Predictions of a model fitted to DFT.

Q: What does ML-DFT (r2SCAN) give for BaMgAu2Al [Pmm2]?
A: The interband ε2 at 0.75 eV is 51.

Q: What does ML-r2SCAN+rVV10 give for cubic Ba4In6Bi7 [Im-3m]?
A: The CIELAB lightness is 82.

Task: estimate the ML-r2SCAN+rVV10 result for hexagonal CsRh2Te6 [P6_3mc].
Answer: rms Fermi velocity ⟨v_F²⟩^(1/2) 3.7 ×10⁵ m/s

Q: What does ML-r2SCAN shifted to the HSE06 gap give for triclinic K4Rb2V3O3F15 [P-1]?
A: The predicted absorption onset relative to the band gap is 0.05 eV.